| crystal | symmetry | theory | predicted smallest valence-to-conduction band separation at the same k-point [eV] |
|---|---|---|---|
| C24H20N4O4 | P-1 | ML-HSE06 hybrid DFT | 3.19 |